Np$_4$H$_6$W$_2$Cl$_3$F$_9$ [P2$_1$/c, no. 14] by ML-r2SCAN+rVV10 → effective mass (holes) 33 m0
amorphous Fe91B7Mg2 oxynitride with 56% N by ML-r2SCAN with HSE06's shift (remark: a learned potential made the glass; this method failed a lab check) → estimated Tauc optical gap 2.80 eV
bilayer of TaCoTe$_3$ by ML-r2SCAN+rVV10 (remark: this method failed a lab check) → W$_{sep}$ 0.339 J/m2
Sc3MgPt2 [P4/mmm] by ML-r2SCAN → electrical resistivity at 300 K 24.6 μΩ·cm
WVO4 [P2/c] by ML-GW (G₀W₀@r2SCAN) → estimated bandgap 0.60 eV
Hf$_{14}$MnNbV$_4$Ga$_4$ [R-3m, no. 166] by ML-r2SCAN → rigidity modulus 58 GPa
tungsten monoboride/zinc oxide (000-1) metal-semiconductor junction by ML-r2SCAN with HSE06 band edges (remark: this method failed a lab check) → barrier height Φ$_{Bn}$ -0.19 eV
Cu$_2$CdGeSe$_3$S [Cm, no. 8], substitutional Co impurity at the Ge site (CoGe) by ML-r2SCAN with HSE06 band edges (remark: further charges may be stable) → (0/-) charge transition level above the VBM 0.41 eV
Ti [P6$_3$/mmc, no. 194], dilute limit of Ge doping by ML-r2SCAN → heat of solution ΔH$_{sol}$ from the pure element -1.35 eV
CuPd (110) coating on zinc blende-structured silicon carbide (110) by ML-r2SCAN+rVV10 with HSE06 band edges → barrier height Φ$_{Bn}$ 0.79 eV
1L platinum disulfide/zinc (0001) interface by ML-r2SCAN+rVV10 with HSE06 band edges (remark: this method failed a lab check) → barrier height Φ$_{Bn}$ 0.66 eV
Ca$_2$SiO$_4$ [Pnma, no. 62], vacancy on the Si sublattice (VSi) by ML-r2SCAN with HSE06 band edges (remark: further charges may be stable) → (+/0) charge transition level above the VBM 2.05 eV
Sr$_4$Hf$_3$SnO$_{12}$ [P-1, no. 2], substitutional Pm impurity at the Sr site (PmSr), growth conditions giving the lowest defect formation energy by ML-r2SCAN with HSE06 band edges (remark: further charges may be stable) → defect formation enthalpy with the Fermi energy at midgap -0.17 eV
WO$_3$ [P2$_1$/c, no. 14], (001) surface plane by ML-r2SCAN → VBM depth below vacuum 8.05 eV
a-Nb$_2$O$_5$-HfO$_2$-B$_2$O$_3$ (40 mol% HfO$_2$ and 7.2 mol% B$_2$O$_3$, balance Nb$_2$O$_5$) by ML-r2SCAN+rVV10 (remark: a learned potential made the glass) → Young's modulus 78 GPa
vanadium (110) coating on lithium phosphate (110) by ML-r2SCAN+rVV10 with HSE06 band edges → barrier height Φ$_{Bn}$ 3.49 eV